Machine-learning estimates, not calculations

La(111) on a Nb-ended Nb2AlC(0001) substrate was studied in surrogate r2SCAN+rVV10 (remark: this method has passed no lab check, and failed one on pairs that react), where its work of separation equals 3.09 J/m².
Ag2SiS3(001) [P2_1/c] with a HgF2(110) [Fm-3m] overlayer was studied in surrogate r2SCAN+rVV10, where its work of separation equals 0.49 J/m².
TaC(100) [Fm-3m] with a Pd3Sn(100) [Pm-3m] overlayer was studied in surrogate r2SCAN+rVV10, where its work of separation equals 2.91 J/m².
Within surrogate r2SCAN+rVV10, ScSe(100) [Fm-3m] with a NiGe(001) [Pnma] overlayer is found to have a work of separation of 1.5 J/m².
Ti(10-10) [P6_3/mmc] with a Ti5Si3(0001) [P6_3/mcm] overlayer was studied in surrogate r2SCAN+rVV10, where its work of separation equals 4.21 J/m².
Within surrogate r2SCAN+rVV10, Rh(001) on a Pt-ended PtCoO2(0001) substrate (remark: this method has passed no lab check, and failed one on pairs that react) is found to have a work of separation of 5.55 J/m².
NiSb(10-10) [P6_3/mmc] with a Bi(0001) [R-3m] overlayer was studied in surrogate r2SCAN+rVV10, where its work of separation equals 0.54 J/m².
Within surrogate r2SCAN+rVV10, GeSe(100) [Pnma] with an Ir3Si4(100) [Pnma] overlayer (remark: this method failed a lab check: work of separation) is found to have a work of separation of 1.12 J/m².
NbGe2(0001) [P6_222] with a VN(100) [Fm-3m] overlayer was studied in surrogate r2SCAN+rVV10, where its work of separation equals 2.03 J/m².
Within surrogate r2SCAN+rVV10, KCuO2(110) [Cmcm] with a PdCoO2(01-12) [R-3m] overlayer (remark: this method failed a lab check: work of separation) is found to have a work of separation of 0.52 J/m².
Within surrogate r2SCAN+rVV10, Fddd TiGe2(010) on P-3m1 SiTe2(0001) is found to have a work of separation of 0.98 J/m².
Within surrogate r2SCAN+rVV10, Co(0001) [P6_3/mmc] with a Ru7B3(0001) [P6_3mc] overlayer is found to have a work of separation of 4.74 J/m².
Cmcm ScSi(010) on P63/mmc Ti2GaN(10-10) was studied in surrogate r2SCAN+rVV10, where its work of separation equals 1.34 J/m².
Pm-3m YPt3(100) on Cmcm AgCuS(110) was studied in surrogate r2SCAN+rVV10 (remark: this method failed a lab check: work of separation), where its work of separation equals 2.24 J/m².
Within surrogate r2SCAN+rVV10, Na(111) [Im-3m] with a Mo(111) [Im-3m] overlayer is found to have a work of separation of 1.48 J/m².
Within surrogate r2SCAN+rVV10, MgBr2(0001) [P-3m1] with a Ni3C(11-23) [R-3c] overlayer (remark: this method failed a lab check: work of separation) is found to have a work of separation of 0.37 J/m².